1. monoclinic Ge3 La1 Pt1 [P2/m]: ML-r²SCAN bulk modulus 103 GPa
2. 1L-ZrNCl contacted by ZrSiTe: ML-r²SCAN+rVV10 with HSE06 band edges (remark: this method failed a lab check) electron barrier 0.34 eV
3. trigonal In2 Ir3 S2 [P-31m]: ML-r²SCAN formation energy -0.33 eV/atom
4. hexagonal Ba1 O11 V4 [P6_322]: ML-r²SCAN static dielectric constant 36.0
5. triclinic Al1 Gd8 Lu7 O24 [P-1]: ML-r²SCAN shear modulus 76 GPa
6. K2La10ZnSeO20 [P21/c], at 300 K: ML-r²SCAN isotopically pure lattice thermal conductivity 1.89 W/(m K)
7. Mn32Nb12Al3Mo [R3], (11-23) surface: ML-r²SCAN surface energy 2.22 J/m2
8. orthorhombic Br1 N3 Sn1 [Pnma]: ML-r²SCAN predicted band gap 2.43 eV
9. tetragonal Al1 Ir4 Si3 Sr2 [P-4m2]: ML-r²SCAN plasma frequency 4.01 eV
10. Cs2Ce2PaS6 [C2/m], (20-1) surface, from the bulk band edges: ML-r²SCAN+rVV10 ionization potential 2.42 eV
11. Cr3C(010)/InGaZnO4(11-20) interface: ML-r²SCAN+rVV10 (remark: this method failed a lab check) work of separation 3.22 J/m²
12. monoclinic Fe1 I2 [C2/m]: ML-r²SCAN+rVV10 (remark: without LO-TO splitting) highest zone-center phonon 187 cm-1
13. monoclinic H6 Np6 S9 Te3 V5 [P2]: ML-r²SCAN electron effective mass 7.6 m_e
14. monoclinic O21 P6 Sc2 Sr3 [Cm]: ML-r²SCAN+rVV10 electron effective mass 18.9 m_e
15. rhombohedral I6 K2 O18 Pb1 [R-3], at 300 K: ML-r²SCAN isotopically pure lattice thermal conductivity 0.96 W/(m K)
16. AuScS2 [C2/c]: ML-r²SCAN hole mass 0.56 m_e